# Predictions of a model fitted to DFT (not simulated directly)

According to ML-RPBE, the (130) facet of lanthanum scandium carbide (LaSc<sub>2</sub>C<sub>4</sub>) (Cmcm) has an adsorption energy of N by RPBE of -1.3 eV.
According to ML-DFT-r2SCAN, Cd-doped hcp-Co at 750 K has a free energy of segregation to grain boundaries of -0.6 eV.
According to ML-HSE06 with spin–orbit coupling, a GaAsSb (43.75% Sb)/SiGe (50% Ge) heterostructure on Ge(001) (remark: this method failed a lab check) has a hole barrier from the first layer into the second of 0.3 eV.
According to ML-r2SCAN with HSE06 band edges, Yb3Ge5 on GaN(0001) (remark: this method failed a lab check) has an electron barrier of 1.0 eV.
At the ML-DFT-r2SCAN level, the Dy-Ga-Zn compound Dy<sub>2</sub>Ga<sub>2</sub>Zn (Immm) shows a shear modulus of 53 GPa.
At the ML-r2SCAN+rVV10 level, 1L-ZrS<sub>2</sub> supported on ZrTe<sub>2</sub> shows a unrelaxed work of separation of 0.2 J/m².
At the ML-DFT (LDA) level, the Pr-Ga-Sn compound PrGaSn<sub>3</sub> (I4mm) shows a shear modulus of 12 GPa.
At the ML-DFT-r2SCAN level, Sr3Ca3SnGe2 (Imm2) (temperature: 300) shows a mean lattice thermal conductivity with one isotope of each element at 300 K by the Boltzmann equation in r2SCAN of 1.5 W/(m K).
At the ML-r2SCAN with HSE06 band edges level, a Ta<sub>2</sub>B/O-terminated diamond(111) Schottky contact (remark: this method failed a lab check) shows an electron barrier of 3.1 eV.
At the ML-DFT-r2SCAN level, an YGe/InGaAs<sub>2</sub>(001) Schottky contact shows an interface energy of -0.5 J/m².
According to ML-DFT-r2SCAN, a dilute Al solute in Ir (iridium) (Fm-3m) has a heat of solution from its element of -1.7 eV.
According to ML-RPBE, the (20-1) facet of titanium vanadium sulfide (Ti<sub>2</sub>VS<sub>4</sub>) (C2/m) has an adsorption energy of Cl by RPBE of -0.7 eV.
At the ML-r2SCAN+rVV10 with HSE06 band edges level, B replacing Si (BSi) in SiS<sub>2</sub> (silicon disulfide) (P2<sub>1</sub>/c) (remark: further charges may be stable) shows a transition level above valence band (0/-1) of 1.3 eV.
According to ML-DFT-r2SCAN, warwickite-type MgScO(BO<sub>3</sub>) has an electronic permittivity of 3.3.
According to ML-DFT-r2SCAN, the Sr-Ti-Co-Rh compound SrTi<sub>2</sub>Co<sub>6</sub>Rh<sub>9</sub> (I4/mmm) has a predicted band gap of 0.0 eV.
According to ML-DFT-r2SCAN, mercury iridium fluoride (HgIrF<sub>6</sub>) (R-3) has an energy of formation of -1.6 eV/atom.